Estimated by a model fitted to DFT

Within ML-predicted DFT (r2SCAN), the phosphorus–vacancy pair moving on the tantalum sublattice in rock-salt tantalum monocarbide is found to have a migration barrier of 4.62 eV.

Within ML-hybrid DFT (HSE06), the complex formed by the potassium interstitial and a strontium-on-silicon substitution (K$_{i}$–Sr$_{Si}$) in zirconium orthosilicate [I4$_{1}$/amd, #141] is found to have an association energy (neutral pair from neutral constituents, positive = bound) of 5.28 eV.

As migration by the interstitial mechanism in Al2O3 [C2/m] (θ-phase, charge +5) was studied in surrogate DFT (r2SCAN), where its migration barrier equals 2.21 eV.

Migration of the tantalum interstitial in ordered zinc-blende SiGe (q = -1) was studied in ML-estimated hybrid DFT (HSE06), where its migration barrier equals 2.01 eV.

Within ML-predicted hybrid DFT (HSE06), N on Al's site next to Zn on Al's site in wurtzite AlN [P63mc] (remark: shallow levels aren't counted) is found to have a transition level ε(0/-) measured from the VBM of 2.82 eV.

The complex formed by a fluorine-on-carbon substitution and an aluminum-on-silicon substitution (F$_{C}$–Al$_{Si}$) in 3C-silicon carbide [F$\bar{4}$3m, #216] was studied in ML-predicted hybrid DFT (HSE06), where its association energy (Fermi level at the valence band maximum, positive = bound) equals 2.08 eV.

The sulfur–vacancy pair moving on the cobalt sublattice in hcp cobalt was studied in ML-predicted DFT (r2SCAN), where its migration barrier equals 0.83 eV.

Be migration by the interstitial mechanism in Sc2O3 [Ia-3] (bixbyite, charge +2) was studied in surrogate DFT (r2SCAN), where its migration barrier equals 1.87 eV.

The complex formed by a gallium-on-oxygen substitution and an arsenic-on-oxygen substitution (Ga$_{O}$–As$_{O}$) in hafnon (hafnium orthosilicate) was studied in estimated hybrid DFT (HSE06), where its association energy (As$_{O}^{+}$ + Ga$_{O}^{3+}$ → (As$_{O}$–Ga$_{O}$)$^{4+}$, positive = bound) equals 2.46 eV.

Within surrogate hybrid DFT (HSE06), the complex formed by B-site Cu and a H interstitial defect in c-BAs is found to have an association energy (Cu$_{B}^{-}$ + H$_{i}^{+}$ → (Cu$_{B}$–H$_{i}$)$^{0}$, positive = bound) of 1.39 eV.

Within ML-hybrid DFT (HSE06), the complex formed by a missing germanium atom and a sodium-on-germanium substitution (v$_{Ge}$–Na$_{Ge}$) in rutile germanium oxide is found to have an association energy (Na$_{Ge}^{3-}$ + v$_{Ge}^{3-}$ → (Na$_{Ge}$–v$_{Ge}$)$^{6-}$, positive = bound) of -1.44 eV.

The complex formed by the copper interstitial and a germanium-on-zirconium substitution (Cu$_{i}$–Ge$_{Zr}$) in baddeleyite (zirconium oxide) was studied in surrogate hybrid DFT (HSE06), where its association energy (Ge$_{Zr}^{+}$ + Cu$_{i}^{2+}$ → (Ge$_{Zr}$–Cu$_{i}$)$^{3+}$, positive = bound) equals 0.51 eV.

The complex formed by a selenium-on-sulfur substitution and an indium-on-tungsten substitution (Se$_{S}$–In$_{W}$) in 2H-tungsten disulphide was studied in ML-estimated hybrid DFT (HSE06), where its association energy (neutral pair from neutral constituents, positive = bound) equals -0.06 eV.

Within estimated hybrid DFT (HSE06), Bi on Si's site next to interstitial Na in diamond cubic Si [Fd-3m] (remark: shallow levels aren't counted) is found to have a transition level ε(2+/+) measured from the VBM of 0.78 eV.

The complex formed by an yttrium-on-boron substitution and a magnesium-on-boron substitution (Y$_{B}$–Mg$_{B}$) in h-boron nitride was studied in estimated hybrid DFT (HSE06), where its association energy (Mg$_{B}^{-}$ + Y$_{B}^{0}$ → (Mg$_{B}$–Y$_{B}$)$^{-}$, positive = bound) equals 0.64 eV.

Within ML-hybrid DFT (HSE06), the complex formed by the fluorine interstitial and a sodium-on-gallium substitution (F$_{i}$–Na$_{Ga}$) in zinc-blende gallium(III) phosphide is found to have an association energy (Na$_{Ga}^{2-}$ + F$_{i}^{+}$ → (Na$_{Ga}$–F$_{i}$)$^{-}$, positive = bound) of 1.41 eV.

Within ML-predicted hybrid DFT (HSE06), the complex formed by the iron interstitial and a phosphorus-on-oxygen substitution (Fe$_{i}$–P$_{O}$) in hafnium dioxide [Pca2$_{1}$, #29] (remark: shallow levels aren't counted) is found to have a transition level ε(8+/7+) measured from the VBM of 1.03 eV.

Within surrogate hybrid DFT (HSE06), the complex formed by oxygen on the nitrogen site and a niobium-on-silicon substitution (O$_{N}$–Nb$_{Si}$) in sinoite (disilicon dinitride oxide) (remark: shallow levels aren't counted) is found to have a transition level ε(0/2-) measured down from the CBM of 1.26 eV.

Within estimated hybrid DFT (HSE06), Hf migration by the interstitial mechanism in SnO2 [P42/mnm] (rutile, charge +2) is found to have a migration barrier of 1.93 eV.

The complex formed by a silicon-on-lanthanum substitution and a carbon-on-aluminum substitution (Si$_{La}$–C$_{Al}$) in rhombohedral lanthanum aluminum oxide [R$\bar{3}$c, #167] was studied in ML-estimated hybrid DFT (HSE06), where its association energy (Fermi level at the valence band maximum, positive = bound) equals 0.51 eV.

Ni on Ga's site next to O on As's site in zinc-blende GaAs [F-43m] was studied in surrogate hybrid DFT (HSE06) (remark: shallow levels aren't counted), where its transition level ε(0/2-) measured from the VBM equals 1.26 eV.

Within estimated hybrid DFT (HSE06), the complex formed by an yttrium-on-gallium substitution and a selenium-on-nitrogen substitution (Y$_{Ga}$–Se$_{N}$) in wurtzite gallium(III) nitride is found to have an association energy (Fermi level in the middle of the gap, positive = bound) of -0.18 eV.

The complex formed by the chromium interstitial and a tin-on-lanthanum substitution (Cr$_{i}$–Sn$_{La}$) in hexagonal lanthanum(III) oxide [P$\bar{3}$m1, #164] was studied in ML-predicted hybrid DFT (HSE06), where its association energy (Sn$_{La}^{-}$ + Cr$_{i}^{+}$ → (Sn$_{La}$–Cr$_{i}$)$^{0}$, positive = bound) equals 1 eV.

Within surrogate hybrid DFT (HSE06), the complex formed by a titanium-on-copper substitution and a tantalum-on-copper substitution (Ti$_{Cu}$–Ta$_{Cu}$) in cuprite (dicopper oxide) is found to have an association energy (Ta$_{Cu}^{+}$ + Ti$_{Cu}^{+}$ → (Ta$_{Cu}$–Ti$_{Cu}$)$^{2+}$, positive = bound) of -0.21 eV.